A fitted model's guesses for possibly hypothetical materials (not first-principles results):

amorphous Nb41Ti40Zr13Ta6 oxide was studied in ML-r2SCAN+rVV10 (remark: a learned potential made the glass), where its per-atom formation energy equals -3.1 eV/atom.
Within ML-r2SCAN, cubic Y2Zr4FeCo9As6 (space group Fm-3m) is found to have an average linear thermal expansivity at T = 300 K of 10 ppm/°C.
CdPd7S4O18 (space group R-3m) was studied in ML-r2SCAN+rVV10 (remark: without LO-TO splitting), where its top zone-centre optical mode equals 1172 cm-1.
hexagonal Y3FeIn2Al3 (space group P-6m2) was studied in ML-r2SCAN, where its Drude plasma frequency equals 2.0 eV.
orthorhombic NbWB (space group Pmma) was studied in ML-r2SCAN, where its estimated band gap equals 0.0 eV.
Within ML-r2SCAN, La17Ga4Si9N33 (space group F-43m) is found to have a m_e* of 1.5 m₀.
Within ML-HSE06+SOC, an InxAl1−xP (x = 0.8125)/Al0.1875Ga0.8125As0.5625Sb0.4375 heterostructure on GaAs(001) (remark: this method failed a lab check) is found to have a CBM of Al0.1875Ga0.8125As0.5625Sb0.4375 relative to In0.8125Al0.1875P of 0.2 eV.
Within ML-r2SCAN+rVV10, Be3GeP2Te2 (space group P-4m2) is found to have an estimated band gap of 0.6 eV.
Se and Ta on each other's sites in Ta6Se (space group C2/c) (charge: 0) was studied in ML-r2SCAN, where its antisite pair formation energy (nearby sites) equals 2.2 eV.
WCo2Ni (space group P4/mmm) was studied in ML-r2SCAN, where its formation energy per atom equals 0.1 eV/atom.
Within ML-HSE06, Ba3Gd3Ti4NbO18 (space group R3m) is found to have an estimated band gap of 4.1 eV.
Within ML-r2SCAN, aluminum in palladium at 550 K is found to have a free energy change per solute atom on segregation from the bulk to grain boundaries of -0.2 eV.
Within ML-r2SCAN+rVV10 with HSE06 band edges, Pca21 HfO2(100) on F-43m GaP(110) is found to have a VBM of HfO2 relative to GaP of -3.3 eV.
a NaNbO3/Sr0.5Pb0.5Zr0.5Ti0.5O3 heterostructure on KTaO3(001) was studied in an ML model of a dielectric-dependent hybrid+SOC (remark: this method failed a lab check), where its CBM of Sr0.5Pb0.5Zr0.5Ti0.5O3 relative to NaNbO3 equals 1.1 eV.
Within an ML model of the study of adsorption in HSE06+D4 (starting from r2SCAN's structures), the (210) surface of IrGeSi (space group Pnma) is found to have an energy of adsorption of CO from the D4-corrected HSE06 hybrid functional of -1.6 eV.
trigonal ScNi8In3 (space group P3m1) was studied in ML-r2SCAN, where its Drude plasma frequency equals 3.0 eV.